# Approximate values from a learned model for possibly hypothetical materials

At the ML-r2SCAN with HSE06 band edges level, Al incorporated on the Si sublattice (Al_Si) in SiTe₂ [I4̄2d] (remark: further charges may be stable) shows a transition level above valence band (0/-1) of 0.16 eV. At the ML-r2SCAN+rVV10 with HSE06 band edges level, Sb incorporated on the Ge sublattice (Sb_Ge) in Sm₄Ge₃S₁₂ [R3c] (remark: further charges may be stable; 4f levels left out) shows a transition level above valence band (0/-1) of 1.77 eV. At the ML-HSE06 hybrid DFT level, N incorporated on the S sublattice (N_S) in Li₃AlS₂ [P3̄m1] (remark: further charges may be stable) shows a transition level above valence band (0/-1) of 0.15 eV. At the ML-HSE06 hybrid DFT level, N incorporated on the O sublattice (N_O) in Y₃SbO₃ [I4̄3m] (remark: further charges may be stable) shows a transition level above valence band (0/-1) of 0.00 eV. According to ML-r2SCAN with HSE06 band edges, Mn incorporated on the Hf sublattice (Mn_Hf) in CaHfF₆ [Cmme] (remark: further charges may be stable) has a transition level above valence band (0/-1) of 3.96 eV. At the ML-r2SCAN+rVV10 with HSE06 band edges level, vanadium incorporated on the Hf sublattice in Hf₂TiS₆ [C2/m] (remark: further charges may be stable) shows a transition level above valence band (0/-1) of 0.61 eV. At the ML-HSE06 hybrid DFT level, Bi incorporated on the Se sublattice (Bi_Se) in AgScP₂Se₆ [P3̄1c] (remark: further charges may be stable) shows a transition level above valence band (0/-1) of 1.16 eV. According to ML-HSE06 hybrid DFT, Li on Cd's site in Cu2CdGeSe2S2 [Fmm2] (remark: further charges may be stable) has a transition level above valence band (0/-1) of 0.05 eV. At the ML-HSE06 hybrid DFT level, a native O interstitial (Oᵢ) in BaSrTeSeO₈ [I4₁/a] (remark: further charges may be stable) shows a transition level above valence band (0/-1) of 2.87 eV. At the ML-HSE06 hybrid DFT level, a Pd-on-Y antisite defect (Pd_Y) in Y₂Pd₂O₅ [P4₂/m] (remark: further charges may be stable) shows a transition level above valence band (0/-1) of 0.70 eV. According to ML-r2SCAN with HSE06 band edges, N incorporated on the O sublattice (N_O) in CaHf₇O₁₅ [P1̄] (remark: further charges may be stable) has a transition level above valence band (0/-1) of 1.75 eV. According to ML-HSE06 hybrid DFT, Si incorporated on the P sublattice (Si_P) in SrAgP [P6₃/mmc] (remark: further charges may be stable) has a transition level above valence band (0/-1) of 0.00 eV. At the ML-r2SCAN+rVV10 with HSE06 band edges level, an Ir substitutional on Bi in alpha-NaFeO2-type KBiS2 (remark: further charges may be stable) shows a transition level above valence band (0/-1) of 1.57 eV. At the ML-HSE06 hybrid DFT level, Al incorporated on the Nb sublattice (Al_Nb) in Nb₂Te₄O₁₃ [P1̄] (remark: further charges may be stable) shows a transition level above valence band (0/-1) of 0.72 eV. At the ML-r2SCAN with HSE06 band edges level, a N-on-Y antisite defect (N_Y) in YAl₃N₄ [Pmn2₁] (remark: further charges may be stable) shows a transition level above valence band (0/-1) of 2.35 eV. At the ML-r2SCAN+rVV10 with HSE06 band edges level, O incorporated on the As sublattice (O_As) in Sr₃SbAs [P2₁/c] (remark: further charges may be stable) shows a transition level above valence band (0/-1) of 1.39 eV. At the ML-HSE06 hybrid DFT level, Rb incorporated on the Ba sublattice (Rb_Ba) in BaCuScS₃ [Cmcm] (remark: further charges may be stable) shows a transition level above valence band (0/-1) of 0.01 eV. According to ML-HSE06 hybrid DFT, Li incorporated on the Cd sublattice (Li_Cd) in MgCd₂Te₃ [Cc] (remark: further charges may be stable) has a transition level above valence band (0/-1) of 0.11 eV. At the ML-HSE06 hybrid DFT level, a Cs-site vacancy (V_Cs) in CsCaHF₂ [P4/mmm] (remark: further charges may be stable) shows a transition level above valence band (0/-1) of 1.01 eV. According to ML-DD-RSH-CAM, Ag incorporated on the Gd sublattice (Ag_Gd) in GdAlO₃ [P2₁/c] (remark: further charges may be stable) has a transition level above valence band (0/-1) of 2.59 eV. At the ML-r2SCAN+rVV10 with HSE06 band edges level, I incorporated on the Se sublattice (I_Se) in CsTeSe₃ [P2₁/c] (remark: further charges may be stable) shows a transition level above valence band (0/-1) of 0.67 eV. At the ML-r2SCAN with HSE06 band edges level, Si incorporated on the Se sublattice (Si_Se) in La₂Ag₂O₂TeSe [P4mm] (remark: further charges may be stable) shows a transition level above valence band (0/-1) of 1.28 eV. According to ML-HSE06 hybrid DFT, interstitial H in AlF3 [Cmcm] (remark: further charges may be stable) has a transition level above valence band (0/-1) of 7.59 eV. At the ML-r2SCAN with HSE06 band edges level, Mg incorporated on the Al sublattice (Mg_Al) in SrAl₂Si₂O₈ [P1̄] (remark: further charges may be stable) shows a transition level above valence band (0/-1) of 2.10 eV. At the ML-DD-RSH-CAM level, N incorporated on the O sublattice (N_O) in La₂O₃ [Ia3̄] (remark: further charges may be stable) shows a transition level above valence band (0/-1) of 3.28 eV. At the ML-HSE06 hybrid DFT level, a La-site vacancy (V_La) in SrLaSnSbO₇ [Imma] (remark: further charges may be stable) shows a transition level above valence band (0/-1) of 1.18 eV. According to ML-HSE06 hybrid DFT, Li on K's site in KNaTeS2 [Cmc21] (remark: further charges may be stable) has a transition level above valence band (0/-1) of 1.55 eV. According to ML-r2SCAN+rVV10 with HSE06 band edges, Hf incorporated on the Mg sublattice (Hf_Mg) in MgCdTe₂ [Cm] (remark: further charges may be stable) has a transition level above valence band (0/-1) of 2.47 eV. At the ML-DD-RSH-CAM level, S on F's site in SnF4 [I4/mmm] (remark: further charges may be stable) shows a transition level above valence band (0/-1) of 7.31 eV. At the ML-HSE06 hybrid DFT level, Li incorporated on the Se sublattice (Li_Se) in Bi₁₂Te₉AsP₃Se₃ [P2₁/m] (remark: further charges may be stable) shows a transition level above valence band (0/-1) of 0.33 eV. At the ML-HSE06 hybrid DFT level, Cu on Li's site in Li4V4Cu2SiO14 [P21/m] (remark: further charges may be stable) shows a transition level above valence band (0/-1) of 1.98 eV. According to ML-r2SCAN with HSE06 band edges, a H interstitial defect (Hᵢ) in ScInF₄ [C2/c] (remark: further charges may be stable) has a transition level above valence band (0/-1) of 1.87 eV.